ML-r²SCAN predicts that Mo<sub>3</sub>Nb<sub>3</sub>Ge<sub>2</sub> (R32) has an absorptive part ε<sub>2</sub> of the interband dielectric function averaged from 800 to 2500 nm of 51.